According to ML-r²SCAN, Hf<sub>3</sub>GeC [Cmcm] has a binding energy per atom relative to free atoms (SOC included) of 6.79 eV atom⁻¹.

At the ML-r²SCAN level, Ir2CdC2 [I4/mmm] shows a binding energy per atom relative to free atoms (SOC included) of 5.61 eV atom⁻¹.

At the ML-r²SCAN level, HfNb<sub>8</sub> [I4/mmm] shows a binding energy per atom relative to free atoms (SOC included) of 6.29 eV atom⁻¹.

According to ML-r²SCAN, Sr2Rh4AlSb3 [P-4m2] has a binding energy per atom relative to free atoms (SOC included) of 4.38 eV atom⁻¹.

According to ML-r²SCAN, Hf<sub>16</sub>Zn<sub>4</sub>Pd<sub>3</sub>Rh [P4mm] has a binding energy per atom relative to free atoms (SOC included) of 5.39 eV atom⁻¹.

According to ML-r²SCAN, Sr8SnIr3N2 [Cmmm] has a binding energy per atom relative to free atoms (SOC included) of 3.87 eV atom⁻¹.

According to ML-r2SCAN+rVV10, AgTlWS4 [P21/m] has a binding energy per atom relative to free atoms (SOC included) of 4.04 eV atom⁻¹.

At the ML-r²SCAN level, RuPtBi<sub>6</sub> [Pmn2<sub>1</sub>] shows a binding energy per atom relative to free atoms (SOC included) of 2.78 eV atom⁻¹.

According to ML-r2SCAN+rVV10, Ti<sub>3</sub>MnSe<sub>4</sub>S<sub>4</sub> [R-3m] has a binding energy per atom relative to free atoms (SOC included) of 4.64 eV atom⁻¹.

At the ML-r²SCAN level, ZrCo<sub>2</sub>Ge<sub>2</sub> [I4/mmm] shows a binding energy per atom relative to free atoms (SOC included) of 4.88 eV atom⁻¹.

At the ML-r²SCAN level, NaGaW2O8 [C2/c] shows a binding energy per atom relative to free atoms (SOC included) of 5.73 eV atom⁻¹.

At the ML-r2SCAN+rVV10 level, GaGeBi<sub>3</sub>Sb<sub>3</sub> [P4/n] shows a binding energy per atom relative to free atoms (SOC included) of 2.56 eV atom⁻¹.

According to ML-r²SCAN, Ti5Sc [P-62m] has a binding energy per atom relative to free atoms (SOC included) of 4.51 eV atom⁻¹.

At the ML-r²SCAN level, Zn5Ga [Amm2] shows a binding energy per atom relative to free atoms (SOC included) of 1.74 eV atom⁻¹.

According to ML-r²SCAN, La<sub>2</sub>NiSn<sub>2</sub> [C2/m] has a binding energy per atom relative to free atoms (SOC included) of 4.43 eV atom⁻¹.

According to ML-r2SCAN+rVV10, C<sub>3</sub>H<sub>3</sub>Br<sub>2</sub>Cu<sub>2</sub>N<sub>3</sub> [P6<sub>3</sub>mc] has a binding energy per atom relative to free atoms (SOC included) of 4.39 eV atom⁻¹.

According to ML-r²SCAN, Ba<sub>2</sub>PdRh<sub>3</sub> [R-3m] has a binding energy per atom relative to free atoms (SOC included) of 4.29 eV atom⁻¹.

According to ML-r²SCAN, SrMgCuSi<sub>2</sub>Ag [Cc] has a binding energy per atom relative to free atoms (SOC included) of 3.54 eV atom⁻¹.

According to ML-r2SCAN+rVV10, Y<sub>2</sub>InAs<sub>4</sub> [Pbam] has a binding energy per atom relative to free atoms (SOC included) of 4.32 eV atom⁻¹.

At the ML-r²SCAN level, YSc<sub>3</sub>O<sub>6</sub> [R-3] shows a binding energy per atom relative to free atoms (SOC included) of 7.12 eV atom⁻¹.

At the ML-r²SCAN level, Ca<sub>2</sub>Pd<sub>3</sub>GeSi<sub>4</sub> [P-4m2] shows a binding energy per atom relative to free atoms (SOC included) of 4.51 eV atom⁻¹.

At the ML-r²SCAN level, Sr<sub>2</sub>Rh<sub>4</sub>Ag<sub>3</sub>Au [P-4m2] shows a binding energy per atom relative to free atoms (SOC included) of 3.79 eV atom⁻¹.

At the ML-r²SCAN level, LaSrIr<sub>2</sub>Al [Imm2] shows a binding energy per atom relative to free atoms (SOC included) of 5.15 eV atom⁻¹.

According to ML-r²SCAN, La5InCu7Pd8 [Pm] has a binding energy per atom relative to free atoms (SOC included) of 4.43 eV atom⁻¹.